Machine-learning estimates, not calculations

crystal, space group, system, theory, remark, result
InGaZnO4, P2/m, "substitutional Ca on the Ga sublattice next to a V_In vacancy, an ordered alloy", ML-estimated HSE06, -, binding energy (positive if they attract) (Fermi level at the conduction band's bottom) -0.76 eV
quartz-type GeO2, -, interstitially diffusing W [+1], ML-HSE06, -, migration barrier 1.23 eV
ZrSiO4, I41/amd, W on Zr's site next to interstitial Cu, ML-HSE06, -, reaction energy gain for W_Zr(-1) + Cu_i(-1) → W_Zr–Cu_i(-2) 1.32 eV
3C-SiC, -, "extra, interstitial Na atom beside N substituting for C", estimated HSE06, -, binding energy of the 0 complex -0.2 eV
beta-Si3N4, -, first-neighbour pair formed by K on the Si sublattice and an interstitial N atom, surrogate HSE06, -, binding energy (positive if they attract) (K_Si(-3) + N_i(-2) → K_Si–N_i(-5)) -1.53 eV
monoclinic HfO2, -, interstitial Li atom and Ta on the Hf sublattice side by side, surrogate HSE06, -, binding energy (positive if they attract) (Ta_Hf(-1) + Li_i(+1) → Ta_Hf–Li_i(0)) 0.57 eV
ZnSe, -, "C atom at an interstitial site with charge +4, zinc-blende", ML-predicted HSE06, -, migration barrier 1.67 eV
α-Al2O3, -, nearest-neighbor pair of substitutional S on the O sublattice and a P_O substitution, ML-predicted HSE06, -, neutral-state association energy 0.6 eV
zinc-blende GaAs, -, nearest-neighbor pair of Cu substituting for Ga and Ag on the Ga site, ML-HSE06, shallow levels aren't counted, energy of the -2/-3 transition above the valence band top 0.87 eV
ZrN, -, "substitutional B on the Zr sublattice diffusing with a Zr vacancy, rock-salt", ML-r2SCAN, -, long-range migration barrier 2.86 eV
wurtzite GaN, -, complex of B at a Ga site and B in place of one Ga atom, estimated HSE06, shallow levels aren't counted, ε(+1/0) above the valence band maximum 0.6 eV
diamond cubic Si, Fd-3m, Nb_Si-C_i complex, estimated HSE06, shallow levels aren't counted, transition level below conduction band (0/-1) 0.28 eV